formula, space group, case, method, median speed (heat carriers) [km/s]
LiVS2, P63/mmc, at 300 K, ML-r2SCAN meta-GGA, 3.51
BeMg2N2, No. 12, at T = 300 K, ML-r2SCAN meta-GGA, 5.42
CoFe3LiO8P, No. 3, at T = 300 K, ML-r2SCAN+U, 3.36
Ba3Cr2O6, I4/mmm, at 300 K, ML-r2SCAN+U, 2.72
ClOY, No. 129, at T = 300 K, ML-r2SCAN meta-GGA, 3.03
AgMg2GaTe4, Cm, at 300 K, ML-r2SCAN+rVV10, 1.46
MgNiO7P2, No. 14, at T = 300 K, ML-r2SCAN+U, 3.74
Br9Cd2CsMgRb2, No. 9, at T = 300 K, ML-r2SCAN meta-GGA, 1.25